Predictions of a model fitted to DFT for real and hypothetical materials (not calculations):

We ran ML-r2SCAN on Ag5AsSe5 (space group Cmmm) and found that its mean sound speed is 1.9 km/s.

When KDy2CuO4 (space group P2/m) is calculated with ML-r2SCAN+U, the mean sound speed is 2.9 km/s.